# Surrogate-model predictions for materials that may not exist (not first-principles results)

With ML-r2SCAN, we obtain for hexagonal MnTa₄Se₈ (P6₃/mmc, hexagonal) a longitudinal speed of sound of 3.75 km/s. With ML-r2SCAN, we obtain for orthorhombic SrAlF₅ (Immm, orthorhombic) a longitudinal speed of sound of 5.92 km/s. With ML-r2SCAN, we obtain for tetragonal Au₂Pt₅Zn (I4/mmm, tetragonal) a longitudinal speed of sound of 3.83 km/s. With ML-r2SCAN+rVV10, we obtain for orthorhombic ordered Al₀.₃In₀.₅Ga₀.₂P (Cccm, orthorhombic) a longitudinal speed of sound of 5.60 km/s. With ML-r2SCAN, we obtain for monoclinic HfZrNbPd (P2/m, monoclinic) a longitudinal speed of sound of 4.39 km/s. With ML-r2SCAN+U, we obtain for monoclinic Sr₂InMoO₆ (C2/m, monoclinic) a longitudinal speed of sound of 6.26 km/s. Calculations on orthorhombic Ca₃AlP₃ (Pnma, orthorhombic) with ML-r2SCAN yield a longitudinal speed of sound of 6.48 km/s. With ML-r2SCAN, we obtain for tetragonal Mg₅V₂₁In₂₂Sn₄Pd₁₄ (P4/mmm, tetragonal) a longitudinal speed of sound of 4.50 km/s. Calculations on orthorhombic FrPrF₄ (Pnma, orthorhombic) with ML-r2SCAN yield a longitudinal speed of sound of 3.74 km/s. Calculations on LaNbMn2O8 (P-3m1) with ML-r2SCAN+U yield a longitudinal speed of sound of 6.90 km/s. Calculations on cubic Ti₇Te (Fm3̄m, cubic) with ML-r2SCAN yield a longitudinal speed of sound of 5.55 km/s. Calculations on cubic SrLaB₄Pd₄N₂ (I4̄3m, cubic) with ML-r2SCAN yield a longitudinal speed of sound of 5.85 km/s.